Estimates, from a fitted model

The ML-estimated highest phonon frequency of NbYNi₂O₆, for what it's worth, is 850 cm⁻¹.
material=Na₂SiAs₁.₂P₀.₈, property=ML-estimated indentation hardness, value=2.5 GPa
Zn₃Sb₁.₉P₀.₁ sample notes — ML-estimated band gap should be 0.21 eV.
At ambient conditions the ML-estimated bulk modulus K of BiTaCa₂O₆ is 99 gigapascals.
Table 1. Selected properties of F-43m GdSbCo. ML-estimated transverse sound velocity: 2.19 km/s
props['CdCl₃']['ML-estimated enthalpy of formation'] = '-1.18 eV/atom'
The ML-estimated linear thermal expansion coefficient of SrRb₂As₄O₁₂ (P4/nbm) is usually quoted as 11.6 10⁻⁶/K.
Typical ML-estimated E_g of TiBe₂S₄: 1.17 eV
Zn0.85Ni0.15O2 has an ML-estimated enthalpy of formation of -1.01 eV/atom at room temperature.
Moreover, SmMg3P3 has an ML-estimated band gap of 0.99 electronvolts.
Figure 3. Structure of ErBa₃Se₂BrO₈ [Pmmn], whose ML-estimated volume per atom is 18.75 Å³.
As a reference point, W₃Fe₂O₈ has an ML-estimated relative permittivity of 13.1.
yeah Cs₂Ti₀.₉Sn₀.₁I₆ has an ML-estimated band gap energy of 1.44 electronvolts
Importantly, the ML-estimated fundamental gap of CaAgAs₀.₉₈N₀.₀₂ (space group P-62m) is 0.34 eV.
It is well established that the ML-estimated enthalpy of formation of Be₁₃Tb is -0.17 eV/atom.
Br2Xe (I4/mmm) is described by an ML-estimated melting temperature of 365 kelvins.